Within ML-r2SCAN with HSE06's shift, amorphous phosphorus-tellurium (23 at.% P and 77 at.% Te) (remark: a learned potential made the glass; this method failed a lab check) is found to have an estimated Tauc gap of 0.54 eV.